Machine-learning estimates for possibly hypothetical materials (not calculations).

ML-r2SCAN+rVV10 with HSE06 band edges run on cubic FeSi(100)/cubic BaSe(100) interface finished: band offset VBM(FeSi) − VBM(BaSe) = 1.00 eV
ML-r2SCAN meta-GGA run on RbGaF4 (space group P4/mbm, no. 127) finished: static relative permittivity = 6.7
ML-r2SCAN+rVV10 with HSE06 band edges run on 1L GaTe in contact with Ru(0001) (remark: this method failed a lab check) finished: n-type Schottky barrier height = 0.75 eV
ML-r2SCAN+rVV10 with HSE06 band edges run on 6H SiC(10-10)/cubic GeTe(111) interface finished: band offset VBM(SiC) − VBM(GeTe) = -1.72 eV
ML-r2SCAN with hybrid band edges run on amorphous Ta0.7Mg0.3O2.05 on monolayer MoSe2 (remark: a learned potential made the glass; this method failed a lab check) finished: band offset CBM(Ta0.7Mg0.3O2.05) − CBM(MoSe2) = 1.28 eV
ML-r2SCAN+U run on Tl2ScH4F10 (10-13) (space group P3m1, no. 156), from the bulk band edges finished: E_vac − E_VBM = 8.28 eV
ML-HSEsol run on Mn6Zn3CuSbTe11 (space group Cc, no. 9) (remark: without LO-TO splitting) finished: highest phonon wavenumber at q = 0 (without LO–TO splitting) = 217 cm^-1
ML-r2SCAN+rVV10 run on 1L BiOI in contact with Ag(100) finished: work of adhesion W_adh for rigid separation = 0.50 J m-2
ML-r2SCAN meta-GGA run on Ca3ErNi4 (space group P4/mmm, no. 123) finished: intraband plasma energy at the r2SCAN level = 4.19 eV
ML-r2SCAN+rVV10 with HSE06 band edges run on SbRbS3 (space group Pnma, no. 62), S monovacancy, in the growth that favours it most (remark: further charges may be stable) finished: E_form (EF at midgap) = 0.57 eV
ML-r2SCAN meta-GGA run on VPt3 on Ga2AsSb(001) finished: γ_int = 0.26 J m-2
ML-r2SCAN+rVV10 run on Cs2CdSe3 (010) (space group Cc, no. 9) finished: E_vac − E_VBM = 3.80 eV
ML-r2SCAN meta-GGA run on Sr2Zn7Si (space group P-4m2, no. 115) finished: bulk modulus = 60 GPa
ML-HSE06, on the structure from r2SCAN run on GaNi2B2AsO8 (space group P-1, no. 2) finished: ε∞ (HSE06) = 3.53
ML-r2SCAN meta-GGA run on ZrFe4Cu (space group F-43m, no. 216) finished: electron-phonon resistivity at 300 K = 34.2 μΩ cm
ML-HSE06 hybrid DFT run on La2HgSe4 (100) (space group Fd-3m, no. 227), from the bulk band edges finished: E_vac − E_VBM = 5.67 eV